Estimates for ideal, clean interfaces

| Formula | Functional | Remark | Ideal work of separation [J/m^2] |
|---|---|---|---|
| Fm-3m La(100) on I4/mmm In(001) | estimated r2SCAN+rVV10 | - | 2 |
| tetragonal Nb5Se4(100)/rhombohedral Ga2O3(01-12) junction | estimated r2SCAN+rVV10 | this method failed a lab check: work of separation | 0.8 |
| hexagonal Nb3Se4(10-10)/monoclinic Nb2Se(001) junction | estimated r2SCAN+rVV10 | - | 1 |
| TiSi2(111) [Fddd]/rhombohedral Sb2Te3(0001) junction | estimated r2SCAN+rVV10 | this method failed a lab check: work of separation | 0.5 |
| hexagonal Ru(10-11)/monoclinic BiVO4(010) junction | estimated r2SCAN+rVV10 | this method failed a lab check: work of separation | 1.6 |
| Fm-3m Ag(110) on R-3m CsICl2(01-12) | estimated r2SCAN+rVV10 | this method failed a lab check: work of separation | 0.4 |
| cubic RuAl(100)/monoclinic BaBiO3(010) junction | estimated r2SCAN+rVV10 | this method failed a lab check: work of separation | 2.9 |
| cubic CoSi(110)/cubic GaSb(110) junction | estimated r2SCAN+rVV10 | this method failed a lab check: work of separation | 1.4 |
| MgCu2-type HfMo2(100)/tetragonal BaMoO4(112) junction | estimated r2SCAN+rVV10 | this method failed a lab check: work of separation | 1.9 |
| Pnma SrHfO3(001) on I4/mmm Bi2O2Se(103) | estimated r2SCAN+rVV10 | - | 1.3 |
| CsCl-type TiRe(100)/tetragonal Zr3GeO8(001) junction | estimated r2SCAN+rVV10 | this method failed a lab check: work of separation | 2.9 |
| monoclinic Ni3Sn4(20-1)/cubic antiperovskite K3OI(100) junction | estimated r2SCAN+rVV10 | this method failed a lab check: work of separation | 1.3 |
| cubic perovskite KTaO3(110)/hexagonal TlInS2(10-12) junction | estimated r2SCAN+rVV10 | - | 0.9 |
| orthorhombic Mo2C(101)/orthorhombic HfTe5(010) junction | estimated r2SCAN+rVV10 | - | 1.6 |
| face-centered cubic Pb(110)/monoclinic TaS3(10-1) junction | estimated r2SCAN+rVV10 | - | 0.4 |
| face-centered cubic Pt(110)/WC-type ZrTe(10-11) junction | estimated r2SCAN+rVV10 | - | 4.5 |